ML-r2SCAN gives strontium in hexagonal close-packed cobalt at 400 K a free energy of segregation to grain boundaries of -1.87 eV.
ML-r2SCAN predicts that oxygen in copper at 500 K has a free energy of segregation to grain boundaries of -0.87 eV.
ML-r2SCAN gives germanium in copper at 800 K a free energy of segregation to grain boundaries of -0.38 eV.
ML-r2SCAN gives ruthenium in palladium at 850 K a free energy of segregation to grain boundaries of -0.16 eV.
ML-r2SCAN gives germanium in nickel at 400 K a free energy of segregation to grain boundaries of -0.39 eV.
ML-r2SCAN predicts that Y in hcp Co at 850 K has a free energy of segregation to grain boundaries of -1.35 eV.
ML-r2SCAN predicts that hafnium in palladium at 550 K has a free energy of segregation to grain boundaries of -0.02 eV.
ML-r2SCAN gives fluorine in molybdenum at 550 K a free energy of segregation to grain boundaries of -2.70 eV.